| formula | theory | remark | ΔE_form [eV per atom] |
|---|---|---|---|
| a-Zr62La11W14Ta13 | ML-r2SCAN | a learned potential made the glass | 0.21 |
| amorphous Al60Pd40 oxynitride with 19% N | ML-r2SCAN+rVV10 | a learned potential made the glass | -2.12 |
| melt-quenched amorphous Zr0.62Sr0.33Si0.05O1.386N0.189 | ML-r2SCAN+rVV10 | a learned potential made the glass | -3.27 |
| melt-quenched amorphous Zr0.64Al0.36O0.968N0.568 | ML-r2SCAN+rVV10 | a learned potential made the glass | -2.72 |
| a-Ga30Zr70 | ML-r2SCAN | a learned potential made the glass | -0.26 |
| melt-quenched amorphous 40.5Bi2O3–24.8Al2O3–34.7TiO2 (mol%) | ML-r2SCAN+rVV10 | a learned potential made the glass | -2.34 |
| melt-quenched amorphous Li10As90 | ML-r2SCAN+rVV10 | a learned potential made the glass | 0.00 |
| a-Zr76Ti7Cu17 | ML-r2SCAN | a learned potential made the glass | 0.06 |
| melt-quenched amorphous Si0.72Hf0.28O0.58N0.947 | ML-r2SCAN+rVV10 | a learned potential made the glass | -1.91 |
| a-Co66C19W15 | ML-r2SCAN | a learned potential made the glass | 0.28 |
| melt-quenched amorphous Ga49As21S30 | ML-r2SCAN+rVV10 | a learned potential made the glass | -0.41 |
| a-Fe33Cr39B28 | ML-r2SCAN | a learned potential made the glass | 0.10 |
| amorphous C43H30Si27 at 2.154 g/cm³ | ML-r2SCAN+rVV10 | a learned potential made the glass | 0.09 |
| melt-quenched amorphous Sr26Ta6Se68 | ML-r2SCAN+rVV10 | a learned potential made the glass | -1.04 |
| melt-quenched amorphous Si75H11Ta14 (ρ = 2.292 g/cm³) | ML-r2SCAN+rVV10 | a learned potential made the glass | 0.17 |
| amorphous Mo70Si23Ta7 oxide | ML-r2SCAN+rVV10 | a learned potential made the glass | -2.44 |
| melt-quenched amorphous Ti83N17 (ρ = 2.935 g/cm³) | ML-r2SCAN+rVV10 | a learned potential made the glass | -0.32 |
| melt-quenched amorphous Hf0.84Al0.12Si0.04O1.689N0.167 | ML-r2SCAN+rVV10 | a learned potential made the glass | -3.45 |
| melt-quenched amorphous Al0.59Ba0.41O0.518N0.518 | ML-r2SCAN+rVV10 | a learned potential made the glass | -2.14 |
| amorphous Hf51Ge39Zn10 oxide | ML-r2SCAN+rVV10 | a learned potential made the glass | -2.76 |
| melt-quenched amorphous Si51C21N15H13 (ρ = 2.662 g/cm³) | ML-r2SCAN+rVV10 | a learned potential made the glass | -0.14 |
| melt-quenched amorphous 46.5WO3–37.2CaO–16.3B2O3 (mol%) | ML-r2SCAN+rVV10 | a learned potential made the glass | -2.65 |
| melt-quenched amorphous Sb24As12Ge5Se59 | ML-r2SCAN+rVV10 | a learned potential made the glass | -0.14 |
| melt-quenched amorphous 41Ta2O5–40P2O5–11Nb2O5–8B2O3 (mol%) | ML-r2SCAN+rVV10 | a learned potential made the glass | -2.70 |